Surrogate-model predictions

1. orthorhombic NiSi(111) on rhombohedral CdCN2(11-20): ML-r2SCAN+rVV10 (remark: this method failed a lab check: work of separation) work of separation W_sep 1.4 J m⁻²
2. Fm-3m VN(100) on Pmna PdP2O6(010): ML-r2SCAN+rVV10 (remark: this method failed a lab check: work of separation) work of separation W_sep 1.3 J m⁻²
3. trigonal GaAsO4(01-12) on trigonal BeF2(10-10): ML-r2SCAN+rVV10 work of separation W_sep 1.6 J m⁻²
4. cubic Ir(100) on tetragonal TiSb2(112): ML-r2SCAN+rVV10 work of separation W_sep 4.2 J m⁻²
5. Pm-3m TiRe(110) on Fd-3m La2Hf2O7(110): ML-r2SCAN+rVV10 (remark: this method failed a lab check: work of separation) work of separation W_sep 1.3 J m⁻²
6. Fm-3m LaTe(100) on Fm-3m HoAs(100): ML-r2SCAN+rVV10 work of separation W_sep 0.9 J m⁻²
7. R3c BiFeO3(11-20) on F-43m ScPtSb(110): ML-r2SCAN+rVV10 work of separation W_sep 1.9 J m⁻²
8. Ce(001) in contact with graphite-type C(0001): ML-r2SCAN+rVV10 (remark: this method failed its lab check) work of separation W_sep 0.8 J m⁻²
9. tetragonal Bi2OS2(001) on rhombohedral KPrS2(10-14): ML-r2SCAN+rVV10 work of separation W_sep 0.4 J m⁻²
10. Ni(001) in contact with LaGaO3(010): ML-r2SCAN+rVV10 (remark: this method failed a lab check: a work of adhesion's change between two substrates) work of separation W_sep 2.4 J m⁻²
11. tetragonal ZrSiS(001) on tetragonal Sr4P2O(001): ML-r2SCAN+rVV10 (remark: this method failed a lab check: work of separation) work of separation W_sep 0.6 J m⁻²
12. cubic La(111) on hexagonal MoP(10-11): ML-r2SCAN+rVV10 work of separation W_sep 3.2 J m⁻²
13. tetragonal Zr2Ni(101) on hexagonal VP(10-10): ML-r2SCAN+rVV10 work of separation W_sep 3.9 J m⁻²
14. orthorhombic SrSn(001) on orthorhombic ScAlN2(100) [wurtzite (11-20)]: ML-r2SCAN+rVV10 (remark: this method failed a lab check: work of separation) work of separation W_sep 1 J m⁻²
15. Ca(111) in contact with Li2O(110): ML-r2SCAN+rVV10 (remark: this method failed a lab check: a work of adhesion's change between two substrates) work of separation W_sep 0.9 J m⁻²
16. tetragonal MnIr(101) on hexagonal Re(10-11): ML-r2SCAN+rVV10 work of separation W_sep 5 J m⁻²